Surrogate-model predictions

ML-r2SCAN, quasi-harmonic to first order gives tetragonal PtMg3Y8La4 (P4mm, no. 99) an average linear CTE at room temperature (r2SCAN) of 11 ppm/°C.
ML-r2SCAN, quasi-harmonic to first order gives tetragonal SnCd3CaO6 (P-42m, no. 111) an average linear CTE at room temperature (r2SCAN) of 5 ppm/°C.
ML-r2SCAN predicts that cubic Be12Sc14LaSi7 (Fm-3c, no. 226) has an α_V/3 at room temperature of 10 ppm/°C.
ML-r2SCAN, quasi-harmonic to first order gives triclinic Ti2Pa2LaAcO12 (P-1, no. 2) an average linear CTE at room temperature (r2SCAN) of 8 ppm/°C.
ML-r2SCAN gives Ca2Y3Al3 (Amm2) an α_V/3 at room temperature of 13 ppm/°C.
ML-r2SCAN+rVV10 predicts that triclinic GaIn13Ba3Sb20 (P-1, no. 2) has an α_V/3 at room temperature of 10 ppm/°C.
ML-r2SCAN, quasi-harmonic to first order predicts that monoclinic Sc7B6H2C2N2 (C2/m, no. 12) has an average linear CTE at room temperature (r2SCAN) of 7 ppm/°C.
ML-r2SCAN, quasi-harmonic to first order gives cubic Al2Ni6Pt3 (Im-3m, no. 229) an average linear CTE at room temperature (r2SCAN) of 11 ppm/°C.
ML-r2SCAN predicts that Ba6ZrO8 (Fm-3m) has an α_V/3 at room temperature of 12 ppm/°C.
ML-r2SCAN predicts that ScZrN2 (R-3m) has an α_V/3 at room temperature of 7 ppm/°C.
ML-r2SCAN, quasi-harmonic to first order predicts that tetragonal Ir6Cu6Cr4Mg2La5 (P4/mmm, no. 123) has an average linear CTE at room temperature (r2SCAN) of 11 ppm/°C.
ML-r2SCAN, quasi-harmonic to first order gives trigonal Ni7FeSr4 (P-3m1, no. 164) an average linear CTE at room temperature (r2SCAN) of 14 ppm/°C.
ML-r2SCAN+rVV10 predicts that cubic cadmium telluride (F-43m, no. 216) has an α_V/3 at room temperature of 4 ppm/°C.
ML-r2SCAN, quasi-harmonic to first order predicts that triclinic W2Pb2Be4Ti2Ba3O17 (P-1, no. 2) has an average linear CTE at room temperature (r2SCAN) of 8 ppm/°C.
ML-r2SCAN+rVV10 gives trigonal Al2TiZrGeSe5 (P3_221, no. 154) an α_V/3 at room temperature of 9 ppm/°C.
ML-r2SCAN+rVV10 predicts that cubic ZnMg3Se4 (P-43m, no. 215) has an α_V/3 at room temperature of 6 ppm/°C.